The following values are all machine-learning estimates of the named functional's results, rather than calculations or measurements. Some random noise has been added.

The entry for Zn on a host lattice site at the junction of Ti and SiGe(110) (remark: an idealized interface) records the ML-r2SCAN segregation energy (best interface site versus semiconductor bulk, negative values favour pile-up) as -1.2 eV.
Entry for the nearest-neighbour configuration of the O_As substitutional defect and the Hf interstitial in zinc-blende GaAs: ML-HSE06 binding energy (neutral pair relative to its separate neutral parts, positive if bound) = 1.6 eV.
Note on hafnon, HfSiO4 containing one Ag atom in an interstitial position and interstitial H as nearest neighbours: defect-pair binding energy (all species neutral, positive for attraction) with ML-HSE06 is about 0.45 eV.
Within the ML-r2SCAN+rVV10 approximation, the relaxed work of adhesion for Zn(0001) on Ta2C(01-12) (anti-CdI2 structure) with 2.2e14 atoms/cm² of N between them (remark: this method has passed no lab check, and failed one on pairs that react) takes the value 2.51 J/m².
Using ML-r2SCAN, we find that the work of separation for TiN(001)/V2C(110) (ζ-Fe2N structure) with H at 0.62 monolayer coverage between film and substrate (remark: not checked against measurements) is 0.8 J/m².
The ML-HSE06 value of the neutral-pair binding energy (positive when the pair is more stable than its separate neutral parts) for a defect pair in zinc-blende BAs with Na at an interstitial site next to Bi substituting for As is 0.43 eV.
The segregation energy (dopant energy at the best interface site minus that inside the semiconductor) that ML-r2SCAN assigns to the Ni3Ge/Ge(111) interface with the N_Ge substitutional defect (remark: an idealized interface) is -1.1 eV.
Entry for a vacant site bordered by two Al in substitutional positions in Ge with an extra vanadium atom between lattice sites attached: ML-HSE06 sequential binding energy (energy with which the preformed neutral cluster holds one further neutral interstitial) = about 2.4 eV.
For a vacancy whose nearest neighbours include one In in Si with the Ag interstitial attached, ML-HSE06 gives the attachment energy (one extra neutral interstitial joining a neutral cluster, positive if bound) as 3.66 eV.
Result for a pair of adjacent defects in SiGe, ordered as zinc blende (the real alloy is random) comprising interstitial B and Hf occupying one Si site, ML-HSE06 level, binding energy (drop in energy from two distant neutral defects to one neutral pair): 1.5 eV.
For the 1NN complex of a single Ag interstitial with interstitial Cl in germanium, the pair dissociation energy (energy needed to split the neutral pair into isolated neutral defects) at the ML-HSE06 level of theory is 1.0 eV.
Question: For an interstitial N atom at the interface between Ni2Ge and Si(110) (remark: an idealized interface), what is the dopant segregation energy (positive if the dopant prefers the semiconductor interior to every interface site) in ML-r2SCAN? Answer: -1.65 eV.
Estimated binding energy (cost of moving the two defects far apart, all species neutral) for Sn substituting for Mo and one O atom in place of a host Se atom in adjacent positions in the monolayer MoSe2 lattice (ML-HSE06): 0.36 eV.
As for a vacant site bordered by four Ge in substitutional positions in Si with interstitial Ag attached, the incremental binding energy (separate cluster and interstitial minus the combined complex, all neutral) with ML-HSE06 comes out at 4.0 eV.
The entry for an extra Na atom between lattice sites at the RhSb/Si(001) interface (remark: an idealized interface) records the ML-r2SCAN segregation energy (minimum dopant energy over interface sites minus its energy within the semiconductor) as -1.8 eV.
Turning to an interface between NbAu2 and Si(111) containing the S-on-Si substitution (remark: an idealized interface), the ML-r2SCAN segregation energy (energy change on moving the dopant from inside the semiconductor to its most stable interface site) amounts to -1.81 eV.
